# Properties predicted by machine learning for possibly hypothetical materials (not calculations)

When a Va_{O} center in CaY2O4 (Pnma, orthorhombic) is calculated with ML-HSE06 (remark: further charges may be stable), the transition level above valence band (+1/0) is 4.3 eV.
When a Lu_{i} center in Lu4Hf3O12 (P-1, triclinic) is calculated with ML-HSE06 (remark: further charges may be stable), the transition level above valence band (+1/0) is 5.5 eV.
We ran ML-r2SCAN+rVV10 with HSE06 band edges on an In_{Na} center in NaIn2PSe2 (I-4m2, tetragonal) (remark: further charges may be stable) and found that its transition level above valence band (+1/0) is 1.5 eV.
When a Ca_{Ag} center in KAg3Se2 (C2/m, monoclinic) is calculated with ML-r2SCAN with HSE06 band edges (remark: further charges may be stable), the transition level above valence band (+1/0) is 0.7 eV.